Machine-learning estimates, not calculations

We ran ML-estimated r²SCAN+rVV10 on the tetragonal Y2BiO2(101)/monoclinic YNbO4(010) interface (remark: this method failed a lab check: work of separation) and found that its work of separation is 1.1 J/m2.
When the cubic ZrRu(100)/cubic Y2Ti2O7(100) interface is calculated with ML-estimated r²SCAN+rVV10 (remark: this method failed a lab check: work of separation), the work of separation is 2.22 J/m2.
We ran ML-estimated r²SCAN+rVV10 on the hexagonal Re(0001)/C15 YPt2(111) interface and found that its work of separation is 4.21 J/m2.
We ran ML-estimated r²SCAN+rVV10 on the fcc Ac(110)/tetragonal MoSi2(110) interface and found that its work of separation is 2.25 J/m2.
When the tetragonal Ti4O5(100)/cubic GaAs(111)B interface is calculated with ML-estimated r²SCAN+rVV10 (remark: this method failed a lab check: work of separation), the work of separation is 2.07 J/m2.
When the orthorhombic ZrPtGe(100)/orthorhombic ZrSi(010) interface is calculated with ML-estimated r²SCAN+rVV10, the work of separation is 3.06 J/m2.
When the anti-ThCr2Si2-type Gd2BiO2(101)/cubic ThN(100) interface is calculated with ML-estimated r²SCAN+rVV10, the work of separation is 1.65 J/m2.
We ran ML-estimated r²SCAN+rVV10 on the D022 NbGa3(101)/cubic C(111) interface (remark: this method failed a lab check: work of separation) and found that its work of separation is 4.33 J/m2.